# A fitted model's guesses for real and hypothetical materials

| Crystal | Space group | Theory | Result |
|---|---|---|---|
| Na2PtO2(001) deposited on TaRuSb(110) | - | ML-r2SCAN+rVV10 | interfacial dipole energy -2.72 eV |
| TiBa3O9 | Cc | ML-r2SCAN+U | predicted dE_g^dir/d ln V -0.84 eV |